Q: What does ML-DFT-r2SCAN give for hexagonal Al2ErSi (P6mm, #183)?
A: The Debye temperature is 420 K.

Task: estimate the ML-DFT-HSE06 result for monoclinic As4PdPtV4 (C2/m, #12).
Answer: estimated band gap with spin-orbit coupling 0.08 eV

Task: estimate the ML-r²SCAN+SOC result for monoclinic AlMoNd2O6 (P21/c, #14).
Answer: valence spin splitting coefficient α 0.0000 eV Å

Q: What does ML-r²SCAN+rVV10 give for BaI2 (P-62m)?
A: The hole mass (in the ab plane) is 2.00 m_e.